Surrogate-model predictions

| Compound | Functional | Remark | Interfacial work of separation [J/m2] |
|---|---|---|---|
| trigonal Ta2C (10-10)/hexagonal NbSi2 (10-10) | ML-predicted r²SCAN+rVV10 | - | 4.84 |
| monoclinic Pt3Si (10-1)/tetragonal SnO (001) | ML-predicted r²SCAN+rVV10 | this method failed a lab check: work of separation | 1.29 |
| tetragonal Ag2BaGeS4 (110)/monoclinic Te2O5 (100) | ML-predicted r²SCAN+rVV10 | - | 1.08 |
| P63/mmc Lu(0001) on F-43m BeS(110) | ML-predicted r²SCAN+rVV10 | this method failed a lab check: work of separation | 1.56 |
| cubic LaZn (110)/cubic Pd16S7 (110) | ML-predicted r²SCAN+rVV10 | - | 3.43 |
| cubic Pd (110)/orthorhombic SrSnO3 (001) | ML-predicted r²SCAN+rVV10 | this method failed a lab check: work of separation | 1.8 |
| Cmcm Pd3S(111) on P63/m Si3N4(10-10) | ML-predicted r²SCAN+rVV10 | this method failed a lab check: work of separation | 2.44 |
| hexagonal Sr (10-10)/tetragonal IrO2 (110) | ML-predicted r²SCAN+rVV10 | - | 3.82 |
| cubic Au (110)/trigonal ZrSe2 (0001) | ML-predicted r²SCAN+rVV10 | this method failed a lab check: work of separation | 0.81 |
| NiAl (110)/LaInO3 (001) | ML-predicted r²SCAN+rVV10 | this method failed a lab check: a work of adhesion's change between two substrates | 2.01 |
| orthorhombic PtGe (001)/cubic MgS (100) | ML-predicted r²SCAN+rVV10 | this method failed a lab check: work of separation | 0.69 |
| monoclinic SrGeO3 (11-1)/rhombohedral Sr3V2O8 (01-12) | ML-predicted r²SCAN+rVV10 | - | 0.91 |
| hexagonal LaGa2 (0001)/cubic Nb3Ge (100) | ML-predicted r²SCAN+rVV10 | - | 3.28 |
| cubic Ni (100)/cubic BaO (100) | ML-predicted r²SCAN+rVV10 | this method failed a lab check: work of separation | 0.76 |
| Be(0001) on Co-ended CoSi(111) (FeSi structure) | ML-predicted r²SCAN+rVV10 | this method has passed no lab check, and failed one on pairs that react | 2.92 |
| K (110)/ZnF2 (110) | ML-predicted r²SCAN+rVV10 | this method failed a lab check: a work of adhesion's change between two substrates | 0.84 |
| orthorhombic ZrO2 (110)/tetragonal CdZnTe2 (100) [zincblende (110)] | ML-predicted r²SCAN+rVV10 | - | 0.58 |
| cubic TiTc (100)/orthorhombic ZrSi (010) | ML-predicted r²SCAN+rVV10 | - | 4.61 |
| rhombohedral CdCl2 (0001)/monoclinic Lu2Si2O7 (010) | ML-predicted r²SCAN+rVV10 | - | 0.42 |
| tetragonal MgF2 (101)/monoclinic CaGa4O7 (100) | ML-predicted r²SCAN+rVV10 | - | 1.43 |
| I4/mmm NbGa3(101) on Pm-3m TbHg(100) | ML-predicted r²SCAN+rVV10 | - | 3.15 |
| orthorhombic Mo2C (010)/tetragonal Ba2ZrO4 (110) | ML-predicted r²SCAN+rVV10 | this method failed a lab check: work of separation | 1.85 |
| Ti (0001)/Ti-terminated Ti3SiC2 (0001) | ML-predicted r²SCAN+rVV10 | this method has passed no lab check, and failed one on pairs that react | 4.12 |
| Im-3m V(110) on R-3 NiTiO3(0001) | ML-predicted r²SCAN+rVV10 | this method failed a lab check: work of separation | 3.05 |
| rhombohedral HgIn (10-14)/cubic Cs2SnCl6 (111) | ML-predicted r²SCAN+rVV10 | this method failed a lab check: work of separation | 0.25 |
| hexagonal Hf (0001)/tetragonal Ni3P (101) | ML-predicted r²SCAN+rVV10 | - | 4.71 |
| Pt3Sn(111) on PdSi(011) (MnP structure) | ML-predicted r²SCAN+rVV10 | this method has passed no lab check, and failed one on pairs that react | 2.97 |
| hexagonal ScB2 (11-20)/cubic LaRh2 (100) | ML-predicted r²SCAN+rVV10 | - | 3.95 |
| tetragonal AlInAs2 (100) [zincblende (110)]/tetragonal AgInSe2 (110) | ML-predicted r²SCAN+rVV10 | - | 1.38 |
| cubic ZnS (100)/tetragonal CaGeN2 (100) | ML-predicted r²SCAN+rVV10 | - | 1.86 |
| Re (0001)/RhSi (001) | ML-predicted r²SCAN+rVV10 | this method has passed no lab check, and failed one on pairs that react | 4.02 |
| monoclinic ZrSe3 (001)/tetragonal ScVO4 (101) | ML-predicted r²SCAN+rVV10 | - | 0.37 |